Surrogate-model predictions

| crystal | theory | remark | work of separation W_sep [J m-2] |
|---|---|---|---|
| film of LaCd (100) [Pm-3m] on YB12 (100) [Fm-3m] | estimated r²SCAN+rVV10 | - | 3.41 |
| Fm-3m PtIn2(111) on Im-3m Na(110) | estimated r²SCAN+rVV10 | - | 1.18 |
| P-43m Cu3NbS4(110) on P2/c Lu2WO6(001) | estimated r²SCAN+rVV10 | - | 1.21 |
| film of As (0001) [R-3m] on Al (111) [Fm-3m] | estimated r²SCAN+rVV10 | - | 0.63 |
| film of MnPd (110) [P4/mmm] on SrSn (010) [Cmcm] | estimated r²SCAN+rVV10 | - | 1.54 |
| film of TiSi2 (010) [Fddd] on Ru5Si3 (100) [Pbam] | estimated r²SCAN+rVV10 | - | 4.69 |
| Pm-3m YbHg(111) on P-3m1 PtTe2(0001) | estimated r²SCAN+rVV10 | - | 1.42 |
| film of Ac (110) [Fm-3m] on KNO3 (11-20) [R3m] | estimated r²SCAN+rVV10 | this method failed a lab check: work of separation | 1.09 |
| P6/mmm BaAg5(10-10) on Im-3m W(100) | estimated r²SCAN+rVV10 | - | 2.79 |
| film of TmMg (100) [Pm-3m] on MnS (100) [Fm-3m] | estimated r²SCAN+rVV10 | this method failed a lab check: work of separation | 1.97 |
| film of InSb (111)A [F-43m] on Na2S (111) [Fm-3m] | estimated r²SCAN+rVV10 | - | 0.7 |
| film of HfRu (100) [Pm-3m] on TiO2 (101) [P42/mnm] | estimated r²SCAN+rVV10 | this method failed a lab check: work of separation | 3.45 |
| Pnma PdGe(111) on I-4 BAsO4(100) | estimated r²SCAN+rVV10 | this method failed a lab check: work of separation | 0.64 |
| film of FePt (101) [P4/mmm] on NaCl (100) [Fm-3m] | estimated r²SCAN+rVV10 | this method failed a lab check: work of separation | 0.4 |
| film of V6Si5 (110) [Ibam] on Na3P (0001) [P63/mmc] | estimated r²SCAN+rVV10 | this method failed a lab check: work of separation | 1.07 |
| film of CoAl (110) [Pm-3m] on WSe2 (0001) [P63/mmc] | estimated r²SCAN+rVV10 | this method failed a lab check: work of separation | 0.88 |
| Fm-3m PrN(100) on P4mm BaTiO3(100) | estimated r²SCAN+rVV10 | - | 1.5 |
| film of LaCuOS (102) [P4/nmm] on GaAs (110) [F-43m] | estimated r²SCAN+rVV10 | - | 0.87 |
| film of Cu2SnTe3 (010) [Imm2] on Y3Ge5 (010) [Fdd2] | estimated r²SCAN+rVV10 | - | 1.05 |
| P63/mmc Zn(0001) on P4/mbm Ta3B2(100) | estimated r²SCAN+rVV10 | - | 3.12 |
| film of SnF4 (001) [I4/mmm] on Ba2PCl (10-14) [R-3m] | estimated r²SCAN+rVV10 | - | 0.63 |
| Cu3Au(111) on YAlO3(100) (orthorhombic perovskite structure) | estimated r²SCAN+rVV10 | this method failed a lab check: a work of adhesion's change between two substrates | 1.02 |
| film of BaBiO3 (111) [C2/m] on FeSi (110) [P213] | estimated r²SCAN+rVV10 | - | 2.74 |
| Pm-3m PrHg(111) on I4/mmm In(110) | estimated r²SCAN+rVV10 | - | 1.96 |
| Ir (111)–MoSi-terminated Mo3Si (001) interface | estimated r²SCAN+rVV10 | this method has passed no lab check, and failed one on pairs that react | 4.83 |
| film of Ti2InN (0001) [P63/mmc] on Ir2Si (010) [Pnma] | estimated r²SCAN+rVV10 | - | 5.92 |
| Fm-3m CoSi2(110) on P6/mmm YSi2(10-10) | estimated r²SCAN+rVV10 | - | 2.22 |
| film of La (111) [Fm-3m] on Sb2TeSe2 (0001) [R3m] | estimated r²SCAN+rVV10 | this method failed a lab check: work of separation | 1.93 |
| Li (110)–TaN-terminated ε-TaN-structured TaN (0001) interface | estimated r²SCAN+rVV10 | this method has passed no lab check, and failed one on pairs that react | 2.86 |
| Fm-3m Rh(111) on Fm-3m Co2FeAl(111) | estimated r²SCAN+rVV10 | - | 4.78 |
| Pnnm CrB4(100) on Pm-3m SrTiO3(100) | estimated r²SCAN+rVV10 | this method failed a lab check: work of separation | 3.26 |
| film of Hf5Si3 (0001) [P63/mcm] on MgPd (111) [Pm-3m] | estimated r²SCAN+rVV10 | - | 4.13 |